Machine-learning estimates, not calculations

| Crystal | Functional | Remark | Result |
|---|---|---|---|
| Fm-3m GeTe(110) with a Pbam Pb3O4(100) overlayer | ML-estimated r2SCAN+rVV10 | - | work per unit area to separate the interface into two free surfaces 0.52 J m⁻² |
| Fm-3m Rh(111) with a Fd-3m NdPt2(111) overlayer | ML-estimated r2SCAN+rVV10 | - | work per unit area to separate the interface into two free surfaces 4.1 J m⁻² |
| C2/m Ni3Sn4(20-1) with a Fm-3m Pt(110) overlayer | ML-estimated r2SCAN+rVV10 | - | work per unit area to separate the interface into two free surfaces 3.49 J m⁻² |
| R-3 La4Ti3O12(0001) with a P63/mmc Sm(0001) overlayer | ML-estimated r2SCAN+rVV10 | this method failed a lab check: work of separation | work per unit area to separate the interface into two free surfaces 1.76 J m⁻² |
| F-43m CdTe(100) with a P4mm BaTiO3(100) overlayer | ML-estimated r2SCAN+rVV10 | - | work per unit area to separate the interface into two free surfaces 0.58 J m⁻² |
| P-31c Ti3O(0001) with a Pm-3m TiRu(111) overlayer | ML-estimated r2SCAN+rVV10 | - | work per unit area to separate the interface into two free surfaces 5.02 J m⁻² |
| R-3m Ba3Nb2O8(0001) with a Cmmm Ta5B6(010) overlayer | ML-estimated r2SCAN+rVV10 | this method failed a lab check: work of separation | work per unit area to separate the interface into two free surfaces 0.47 J m⁻² |
| R-3m PtCoO2(0001) with a Pnma MoGe2(001) overlayer | ML-estimated r2SCAN+rVV10 | - | work per unit area to separate the interface into two free surfaces 5.1 J m⁻² |
| P4/nmm PrOI(001) with an I4/mmm NbGa3(112) overlayer | ML-estimated r2SCAN+rVV10 | this method failed a lab check: work of separation | work per unit area to separate the interface into two free surfaces 0.31 J m⁻² |
| Fddd InOF(101) with a Fm-3m ZrO2(110) overlayer | ML-estimated r2SCAN+rVV10 | - | work per unit area to separate the interface into two free surfaces 1.74 J m⁻² |
| Cmcm La3TaO7(100) with a Pm-3m PbTiO3(100) overlayer | ML-estimated r2SCAN+rVV10 | - | work per unit area to separate the interface into two free surfaces 1.83 J m⁻² |
| P63/m Nb3S4(10-10) with an I4/mcm Hf2Si(001) overlayer | ML-estimated r2SCAN+rVV10 | - | work per unit area to separate the interface into two free surfaces 2.73 J m⁻² |
| Cmm2 V2MoO8(010) with a R-3m HgIn(11-20) overlayer | ML-estimated r2SCAN+rVV10 | this method failed a lab check: work of separation | work per unit area to separate the interface into two free surfaces 1.19 J m⁻² |
| P4/mmm TiAlN2(001) [rock salt (100)] on Pnma Ir3Si4(100) | ML-estimated r2SCAN+rVV10 | - | work per unit area to separate the interface into two free surfaces 2.51 J m⁻² |
| Pbcn BiVO4(010) on R-3c AlF3(01-12) | ML-estimated r2SCAN+rVV10 | - | work per unit area to separate the interface into two free surfaces 1.22 J m⁻² |
| P63/mmc Sr(10-10) with a Pm-3n Nb3Te(100) overlayer | ML-estimated r2SCAN+rVV10 | - | work per unit area to separate the interface into two free surfaces 1.62 J m⁻² |
| I4/mmm KrF2(101) with a P42/nmc HfO2(100) overlayer | ML-estimated r2SCAN+rVV10 | - | work per unit area to separate the interface into two free surfaces 1.1 J m⁻² |
| P63/mmc VP(10-10) with a Pm-3m Ti3InN(100) overlayer | ML-estimated r2SCAN+rVV10 | - | work per unit area to separate the interface into two free surfaces 3.06 J m⁻² |
| Fd-3m Si(110) on Pn-3m Ag2O(110) | ML-estimated r2SCAN+rVV10 | - | work per unit area to separate the interface into two free surfaces 3.71 J m⁻² |
| Pm-3m MgPd(111) with a P63/mcm Sc5Si3(0001) overlayer | ML-estimated r2SCAN+rVV10 | - | work per unit area to separate the interface into two free surfaces 3.64 J m⁻² |
| Pm-3m YMg(110) with a P42/mnm IrO2(110) overlayer | ML-estimated r2SCAN+rVV10 | - | work per unit area to separate the interface into two free surfaces 5.35 J m⁻² |
| Co(0001)/Fe2P-type Pd2Si(0001) interface | ML-estimated r2SCAN+rVV10 | this method has passed no lab check, and failed one on pairs that react | reversible work per unit area to separate the interface into two free surfaces 3.33 J m⁻² |
| R-3c LaAlO3(0001) with a Pm-3m TbHg(111) overlayer | ML-estimated r2SCAN+rVV10 | this method failed a lab check: work of separation | work per unit area to separate the interface into two free surfaces 1.6 J m⁻² |
| Cu(001)/trigonal boria-type B2O3(01−11) interface | ML-estimated r2SCAN+rVV10 | this method failed a lab check: a work of adhesion's change between two substrates | reversible work per unit area to separate the interface into two free surfaces 0.36 J m⁻² |
| Pm-3m CoGa(110) with a Pmmn Ag3Sn(100) overlayer | ML-estimated r2SCAN+rVV10 | - | work per unit area to separate the interface into two free surfaces 2.09 J m⁻² |
| I-42d CuInSe2(101) with a P4/mbm Ta3B2(110) overlayer | ML-estimated r2SCAN+rVV10 | this method failed a lab check: work of separation | work per unit area to separate the interface into two free surfaces 2.73 J m⁻² |
| P21/c MoO2(10-1) on Im-3m V(110) | ML-estimated r2SCAN+rVV10 | - | work per unit area to separate the interface into two free surfaces 4.6 J m⁻² |
| R3c BiAlO3(11-20) with a P42/mnm RuO2(110) overlayer | ML-estimated r2SCAN+rVV10 | this method failed a lab check: work of separation | work per unit area to separate the interface into two free surfaces 1.09 J m⁻² |
| Ni(111)/rutile-type ZnF2(110) interface | ML-estimated r2SCAN+rVV10 | this method failed a lab check: a work of adhesion's change between two substrates | reversible work per unit area to separate the interface into two free surfaces 0.83 J m⁻² |
| Pnma SrNbO3(101) with a Fm-3m Au(100) overlayer | ML-estimated r2SCAN+rVV10 | - | work per unit area to separate the interface into two free surfaces 2.03 J m⁻² |
| La(111)/B-type pentoxide-type Nb2O5(111) interface | ML-estimated r2SCAN+rVV10 | this method failed a lab check: a work of adhesion's change between two substrates | reversible work per unit area to separate the interface into two free surfaces 2.57 J m⁻² |
| P42/mnm TiO2(110) on P-3m1 La2O3(0001) | ML-estimated r2SCAN+rVV10 | - | work per unit area to separate the interface into two free surfaces 1.7 J m⁻² |